{"compound": "ZnIn2Te4 (zinc indium telluride)", "space_group": "I-4", "method": "ML-r²SCAN+rVV10", "vibrational Helmholtz free energy at 100 K [meV/atom]": 11.6}
{"compound": "Mn5Si3Ge2Ru6Rh4", "space_group": "R3m", "method": "ML-r2SCAN", "vibrational Helmholtz free energy at 100 K [meV/atom]": 36.7}
{"compound": "Ca3Mg2Cu(CO3)6", "space_group": "P-1", "method": "ML-r²SCAN+U", "vibrational Helmholtz free energy at 100 K [meV/atom]": 103.8}
{"compound": "BaGa2", "space_group": "Cmmm", "method": "ML-r2SCAN", "vibrational Helmholtz free energy at 100 K [meV/atom]": 11.6}
{"compound": "YAl2 (yttrium dialuminide)", "space_group": "P6/mmm", "method": "ML-r2SCAN", "vibrational Helmholtz free energy at 100 K [meV/atom]": 36.0}
{"compound": "RbCuO", "space_group": "I4/mmm", "method": "ML-r2SCAN", "vibrational Helmholtz free energy at 100 K [meV/atom]": 34.4}
{"compound": "CsGaTe2", "space_group": "C2/c", "method": "ML-r²SCAN+rVV10", "vibrational Helmholtz free energy at 100 K [meV/atom]": 6.3}
{"compound": "LaTiGa3SbIr3S15", "space_group": "P3", "method": "ML-r²SCAN+rVV10", "vibrational Helmholtz free energy at 100 K [meV/atom]": 39.4}
{"compound": "Ra2Li2Hf4In3P3Se23", "space_group": "P-1", "method": "ML-r²SCAN+rVV10", "vibrational Helmholtz free energy at 100 K [meV/atom]": 21.7}
{"compound": "AgInSnS4", "space_group": "Imma", "method": "ML-r2SCAN", "vibrational Helmholtz free energy at 100 K [meV/atom]": 30.1}
{"compound": "CsBaF3", "space_group": "Pm-3m", "method": "ML-r2SCAN", "vibrational Helmholtz free energy at 100 K [meV/atom]": 16.1}
{"compound": "MnIrTiS4", "space_group": "I-4m2", "method": "ML-r2SCAN", "vibrational Helmholtz free energy at 100 K [meV/atom]": 39.1}
{"compound": "NaTa(BO3)2", "space_group": "R-3", "method": "ML-r2SCAN", "vibrational Helmholtz free energy at 100 K [meV/atom]": 95.9}
{"compound": "MgTaB2C9N11", "space_group": "C2/c", "method": "ML-r²SCAN+rVV10", "vibrational Helmholtz free energy at 100 K [meV/atom]": 122.4}
{"compound": "Ca8Zn8Sb4As3PF8", "space_group": "P4mm", "method": "ML-r2SCAN", "vibrational Helmholtz free energy at 100 K [meV/atom]": 28.4}
{"compound": "Ca5(PO4)3Cl", "space_group": "Cm", "method": "ML-r2SCAN", "vibrational Helmholtz free energy at 100 K [meV/atom]": 78.7}
{"compound": "CaFe2O4 (monocalcium ferrite)", "space_group": "Cmcm", "method": "ML-r2SCAN", "vibrational Helmholtz free energy at 100 K [meV/atom]": 61.7}
{"compound": "CuY2Co3O8", "space_group": "R3m", "method": "ML-r²SCAN+U", "vibrational Helmholtz free energy at 100 K [meV/atom]": 66.6}
{"compound": "Ba5Ir10RhO33", "space_group": "P-3m1", "method": "ML-r2SCAN", "vibrational Helmholtz free energy at 100 K [meV/atom]": 63.9}
{"compound": "ZrAs4", "space_group": "P4/mcc", "method": "ML-r²SCAN+rVV10", "vibrational Helmholtz free energy at 100 K [meV/atom]": 25.2}
{"compound": "Ag3NbSe3S", "space_group": "R3m", "method": "ML-r2SCAN", "vibrational Helmholtz free energy at 100 K [meV/atom]": 19.4}
{"compound": "Tl6Bi2Sb4S21", "space_group": "R3", "method": "ML-r²SCAN+rVV10", "vibrational Helmholtz free energy at 100 K [meV/atom]": 22.6}
{"compound": "Cr3C", "space_group": "Pnma", "method": "ML-r2SCAN", "vibrational Helmholtz free energy at 100 K [meV/atom]": 59.7}
{"compound": "Sr3Ga2P4", "space_group": "Pnnm", "method": "ML-r²SCAN+rVV10", "vibrational Helmholtz free energy at 100 K [meV/atom]": 30.3}
{"compound": "MgSnF6 (magnesium hexafluorostannate)", "space_group": "R-3", "method": "ML-r²SCAN+U", "vibrational Helmholtz free energy at 100 K [meV/atom]": 54.4}
{"compound": "BiAu3O6", "space_group": "C2/m", "method": "ML-r2SCAN", "vibrational Helmholtz free energy at 100 K [meV/atom]": 55.3}
{"compound": "Ag2ZnGeTeS3", "space_group": "Cm", "method": "ML-r2SCAN", "vibrational Helmholtz free energy at 100 K [meV/atom]": 23.4}
{"compound": "KLaSb4O11", "space_group": "P2_1/m", "method": "ML-r2SCAN", "vibrational Helmholtz free energy at 100 K [meV/atom]": 61.8}
{"compound": "Ga2FeO5", "space_group": "C2/c", "method": "ML-r²SCAN+U", "vibrational Helmholtz free energy at 100 K [meV/atom]": 69.6}
{"compound": "Sr3Mn2ZrO9", "space_group": "P-3m1", "method": "ML-r²SCAN+U", "vibrational Helmholtz free energy at 100 K [meV/atom]": 60.3}
{"compound": "Ca2YPtO6", "space_group": "P21/c", "method": "ML-r2SCAN", "vibrational Helmholtz free energy at 100 K [meV/atom]": 57.4}
{"compound": "RaF2 (radium difluoride)", "space_group": "Pnma", "method": "ML-r2SCAN", "vibrational Helmholtz free energy at 100 K [meV/atom]": 25.3}